# ML estimates for materials that may not exist (not first-principles results)

| formula | space group | method | remark | ω_max(Γ) [cm^-1] |
|---|---|---|---|---|
| Ba3CaLaAgTe6 | P2/c, No. 13 | ML-r2SCAN+rVV10 | without LO-TO splitting | 159 |
| ZnTc2O8 | P-3, No. 147 | ML-r2SCAN+U | without LO-TO splitting | 1010 |
| Mg2Ti6MnV2O16 | Pmma, No. 51 | ML-r2SCAN+U | without LO-TO splitting | 718 |
| YScS | P3m1, No. 156 | ML-DFT-r2SCAN | without LO-TO splitting | 309 |
| B2Te2Se | Cc, No. 9 | ML-r2SCAN+rVV10 | without LO-TO splitting | 733 |
| Na2UF6 | Immm, No. 71 | ML-r2SCAN+U | without LO-TO splitting | 475 |
| Mg3MnSiWN6 | I-42m, No. 121 | ML-DFT-r2SCAN | without LO-TO splitting | 906 |
| MgB2S4 | Imma | ML-r2SCAN+rVV10 | without LO-TO splitting | 875 |
| Nd2Mo3O12 | C2/c, No. 15 | ML-DFT-r2SCAN | without LO-TO splitting | 948 |
| SrSnSiO5 | C2/c, No. 15 | ML-DFT-HSE06 | without LO-TO splitting | 976 |
| LaFeTeO6 | P-31c, No. 163 | ML-DFT-r2SCAN | without LO-TO splitting | 720 |
| Ti7TaN8 | Fm-3m | ML-DFT-r2SCAN | without LO-TO splitting | 624 |
| LiGaTi2O6 | Cm | ML-DFT-r2SCAN | without LO-TO splitting | 790 |
| KLiMgTe2 | I-4m2, No. 119 | ML-r2SCAN+rVV10 | without LO-TO splitting | 351 |
| AgGdOSe | P4/nmm, No. 129 | ML-DFT-r2SCAN | without LO-TO splitting | 485 |
| C6H6AgN3O5 | P-1, No. 2 | ML-r2SCAN+rVV10 | without LO-TO splitting | 3339 |
| K2SrZr10O22 | Cm, No. 8 | ML-r2SCANh | without LO-TO splitting | 818 |
| CdSe | P63mc, No. 186 | ML-DFT-r2SCAN | without LO-TO splitting | 186 |
| CoSnTa2O8 | Cmmm, No. 65 | ML-r2SCAN+U | without LO-TO splitting | 855 |
| HgW2O7 | P2/c, No. 13 | ML-r2SCAN+U | without LO-TO splitting | 990 |
| FeS2O6 | P-1, No. 2 | ML-r2SCAN+U | without LO-TO splitting | 1220 |
| Mg3Zn3PdO8 | Cm, No. 8 | ML-DFT-r2SCAN | without LO-TO splitting | 610 |
| KLa2NbO6 | C2/m | ML-DFT-r2SCAN | without LO-TO splitting | 778 |
| Ba6Ra3InBi2N3O9 | Pmn21 | ML-DFT-r2SCAN | without LO-TO splitting | 658 |